Properties predicted by machine learning (not first-principles results).

We ran ML-r²SCAN+U on K$_{6}$Na$_{3}$Mn$_{2}$Fe$_{3}$F$_{28}$ (No. 5) and found that its bulk modulus is 35 GPa.